Formula  Space group  Method  Conduction-band effective mass [mₑ]
Te3H6N9F4  P-1  ML-r²SCAN+rVV10  3.1
orthorhombic MgCa4BaGe4O14  Cmc21  ML-r²SCAN  0.45
MgAl4Se7  Pmn21  ML-r²SCAN  0.36
tetragonal Hf3Ba8Sb4O24  I4/mmm  ML-r²SCAN  0.49
tetragonal NpBaRbO4  I4mm  ML-r²SCAN  5.0
SrMoON2  Pmc21  ML-r²SCAN  0.84
tetragonal InAgSe2  I-42d  ML-r²SCAN+rVV10  0.073
monoclinic HfHSBr  Pc  ML-r²SCAN+rVV10  1.17
triclinic In3RbO5  P1  ML-r²SCAN  0.28
monoclinic Zn3CdSiPbF14  C2/m  ML-r²SCAN  0.78
triclinic Bi3K2Cs13I6Br18  P-1  ML-r²SCAN+rVV10  2.57
tetragonal MnLa2O2Se2  P-4m2  ML-r²SCAN  1.40
triclinic Li24Zr6O29  P1  ML-r²SCAN+rVV10  6.1
monoclinic SrB2O4  P21/c  ML-r²SCAN  0.61
orthorhombic Zn2BeTiZr2N6  Pna21  ML-r²SCAN  1.49
triclinic Ca8BaP6  P-1  ML-r²SCAN+rVV10  0.93
KSbF4  I41md  ML-r²SCAN  1.66
K3GdBr6  C2  ML-r²SCAN+rVV10  41
orthorhombic TiMnSb2O8  Cmmm  ML-r²SCAN+U  0.61
CuP2Se  Pbca  ML-r²SCAN+rVV10  0.70
AgP5H10C13N4  P-1  ML-r²SCAN+rVV10  3.7
monoclinic PbTeO3  P21/c  ML-r²SCAN  0.95
monoclinic Mg3La2Li12Ge3As12  C2/c  ML-r²SCAN+rVV10  0.54
orthorhombic MgAg2O2  Aem2  ML-r²SCAN+U  0.61